# Output of a DFT surrogate (not first-principles results)

Within ML-DFT-r2SCAN, the (001) surface of La2Y9Sc (P4/mmm) is found to have a surface energy of 0.9 J m-2. Within ML-DFT-r2SCAN, Be3Co9Rh4 (010) (Cmcm, #63) is found to have a surface energy of 2.2 J m-2. Within ML-DFT-r2SCAN, the (114) surface of TaPt8Zn2 (P4mm) is found to have a surface energy of 1.8 J m-2. NNi2O7P (110) (Pmn21, #31) was studied in ML-r²SCAN+rVV10, where its surface energy equals 0.8 J m-2. The (001) surface of Ca3LaGaSb4 (Pmmn) was studied in ML-DFT-r2SCAN, where its surface energy equals 0.4 J m-2. Al4PdZn (001) (I41/amd, #141) was studied in ML-DFT-r2SCAN, where its surface energy equals 1.4 J m-2. The (101) surface of BeGa2O4 (Pnma) was studied in ML-r²SCAN+U, where its surface energy equals 1.7 J m-2. MgO2Sc (010) (Pmc21, #26) was studied in ML-DFT-r2SCAN, where its surface energy equals 1.1 J m-2. Cu2NiY8 (110) (C2/m, #12) was studied in ML-DFT-r2SCAN, where its surface energy equals 1.1 J m-2. BaCuS3Sm (011) (Cmcm, #63) was studied in ML-DFT-r2SCAN, where its surface energy equals 0.6 J m-2. Ag3In2Zn3 (130) (Cmcm, #63) was studied in ML-DFT-r2SCAN, where its surface energy equals 0.7 J m-2. Within ML-DFT-r2SCAN, CFeN (001) (Cmcm, #63) is found to have a surface energy of 0.8 J m-2. Within ML-DFT-r2SCAN, Co3FeSe4 (100) (P-43m, #215) is found to have a surface energy of 0.5 J m-2. The (121) surface of Pt4Au (I4/m) was studied in ML-DFT-r2SCAN, where its surface energy equals 1.5 J m-2. Within ML-DFT-r2SCAN, AlTaV2 (104) (P4/mmm, #123) is found to have a surface energy of 2.3 J m-2. CaTe4Y2 (010) (Pnma, #62) was studied in ML-r²SCAN+rVV10, where its surface energy equals 0.7 J m-2. Ba2MgSi3 (11-20) (P6/mmm, #191) was studied in ML-DFT-r2SCAN, where its surface energy equals 0.7 J m-2. CoIn2Sr3 (203) (P4/mmm, #123) was studied in ML-DFT-r2SCAN, where its surface energy equals 0.6 J m-2. Ba12CuPd5 (130) (C2/m, #12) was studied in ML-r²SCAN+rVV10, where its surface energy equals 0.4 J m-2. The (111) surface of Sc4NiGe8 (Pmm2) was studied in ML-DFT-r2SCAN, where its surface energy equals 1.1 J m-2. Within ML-DFT-r2SCAN, Mg2SrZn3 (010) (Cmcm, #63) is found to have a surface energy of 0.8 J m-2. Within ML-DFT-r2SCAN, Li7O2 (001) (P21/m, #11) is found to have a surface energy of 0.4 J m-2. Within ML-DFT-r2SCAN, Al2CuPt (110) (Fm-3m, #225) is found to have a surface energy of 1.2 J m-2. The (110) surface of N2Zn3 (I4/mmm) was studied in ML-r²SCAN+rVV10, where its surface energy equals 0.9 J m-2. Within ML-DFT-r2SCAN, the (101) surface of LuAl31Sb16N16 (C2) is found to have a surface energy of 0.9 J m-2. The (112) surface of Cd2V8O15 (C2/c) was studied in ML-DFT-r2SCAN, where its surface energy equals 1.2 J m-2. Within ML-DFT-r2SCAN, Nb8Pt16SeTa7 (001) (P-1, #2) is found to have a surface energy of 1.0 J m-2. Au2HfRh (001) (Pmmn, #59) was studied in ML-DFT-r2SCAN, where its surface energy equals 1.4 J m-2. Within ML-DFT-r2SCAN, Fe7Ni (111) (Im-3m, #229) is found to have a surface energy of 2.7 J m-2. Within ML-r²SCAN+rVV10, the (013) facet of MgPo (magnesium polonide) (Imma, #74) is found to have a surface energy of 0.4 J m-2. The (100) surface of AgAl3P2Se2 (P-4m2) was studied in ML-r²SCAN+rVV10, where its surface energy equals 0.9 J m-2. RuTe2Th3 (11-20) (P63, #173) was studied in ML-RPBE, where its surface energy equals 0.6 J m-2.